Estimates for ideal, clean interfaces

Mo<sub>3</sub>Ga(111) grown on RbHoO<sub>2</sub>(0001) by ML-estimated r2SCAN+rVV10 (remark: this method failed a lab check: work of separation) -> ideal work of separation (W<sub>sep</sub>) 0.5 J/m2
CoSi<sub>2</sub>(111) grown on AgScSe<sub>2</sub>(0001) by ML-estimated r2SCAN+rVV10 (remark: this method failed a lab check: work of separation) -> ideal work of separation (W<sub>sep</sub>) 1.4 J/m2
Pd<sub>3</sub>Sn(110) grown on Nb(100) by ML-estimated r2SCAN+rVV10 -> ideal work of separation (W<sub>sep</sub>) 4.2 J/m2
Er(10-10) grown on Ac(111) by ML-estimated r2SCAN+rVV10 -> ideal work of separation (W<sub>sep</sub>) 1.8 J/m2
Bi<sub>2</sub>GeO<sub>5</sub>(100) grown on zinc-blende BN(110) by ML-estimated r2SCAN+rVV10 -> ideal work of separation (W<sub>sep</sub>) 1.8 J/m2
Fm-3m Rh(111) on P63/mmc Ru(10-10) by ML-estimated r2SCAN+rVV10 -> ideal work of separation (W<sub>sep</sub>) 5.3 J/m2
VTc(110) grown on Cs(100) by ML-estimated r2SCAN+rVV10 -> ideal work of separation (W<sub>sep</sub>) 1.1 J/m2
Fm-3m HfN(100) on I41md TaAs(103) by ML-estimated r2SCAN+rVV10 -> ideal work of separation (W<sub>sep</sub>) 2.1 J/m2
Co<sub>2</sub>FeAl(100) grown on Rh(111) by ML-estimated r2SCAN+rVV10 -> ideal work of separation (W<sub>sep</sub>) 4.8 J/m2
Co<sub>2</sub>MnGa(111) grown on Gd<sub>2</sub>BiO<sub>2</sub>(101) by ML-estimated r2SCAN+rVV10 -> ideal work of separation (W<sub>sep</sub>) 2.2 J/m2
Fm-3m Co(100) on I41md TaAs(001) by ML-estimated r2SCAN+rVV10 -> ideal work of separation (W<sub>sep</sub>) 5.3 J/m2
Fm-3m Rb2Se(110) on F-43m InSb(110) by ML-estimated r2SCAN+rVV10 -> ideal work of separation (W<sub>sep</sub>) 0.5 J/m2
Fd-3m ZnAl2O4(110) on P-43m Cu3TaSe4(110) by ML-estimated r2SCAN+rVV10 -> ideal work of separation (W<sub>sep</sub>) 1.2 J/m2
InTe(110) grown on Cs<sub>2</sub>GeF<sub>6</sub>(110) by ML-estimated r2SCAN+rVV10 (remark: this method failed a lab check: work of separation) -> ideal work of separation (W<sub>sep</sub>) 0.3 J/m2
Ba<sub>2</sub>ZnN<sub>2</sub>(110) grown on Sr<sub>3</sub>BiN(110) by ML-estimated r2SCAN+rVV10 -> ideal work of separation (W<sub>sep</sub>) 0.7 J/m2
HfSi(110) grown on Sm(0001) by ML-estimated r2SCAN+rVV10 -> ideal work of separation (W<sub>sep</sub>) 2.6 J/m2
Cmce LaOS(110) on Fm-3m HfO2(111) by ML-estimated r2SCAN+rVV10 -> ideal work of separation (W<sub>sep</sub>) 0.8 J/m2
K(110) on PdSi(011) (MnP structure) by ML-estimated r2SCAN+rVV10 (remark: this method has passed no lab check, and failed one on pairs that react) -> separation work 1.4 J/m2
BaAl<sub>2</sub>O<sub>4</sub>(0001) grown on SrO(100) by ML-estimated r2SCAN+rVV10 -> ideal work of separation (W<sub>sep</sub>) 1.5 J/m2
PdSi(111)–V(110) interface by ML-estimated r2SCAN+rVV10 (remark: this method has passed no lab check, and failed one on pairs that react) -> separation work 4.1 J/m2
Ta<sub>5</sub>B<sub>6</sub>(010) grown on BaZrO<sub>3</sub>(100) by ML-estimated r2SCAN+rVV10 (remark: this method failed a lab check: work of separation) -> ideal work of separation (W<sub>sep</sub>) 1.6 J/m2
Fm-3m Rh2P(110) on R-3c NdAlO3(10-14) by ML-estimated r2SCAN+rVV10 (remark: this method failed a lab check: work of separation) -> ideal work of separation (W<sub>sep</sub>) 1.4 J/m2
Ti<sub>5</sub>Si<sub>3</sub>(10-10) grown on MnSb(10-10) by ML-estimated r2SCAN+rVV10 -> ideal work of separation (W<sub>sep</sub>) 2.7 J/m2
Sm<sub>2</sub>O<sub>2</sub>S(0001) grown on CuGaSe<sub>2</sub>(101) by ML-estimated r2SCAN+rVV10 -> ideal work of separation (W<sub>sep</sub>) 0.6 J/m2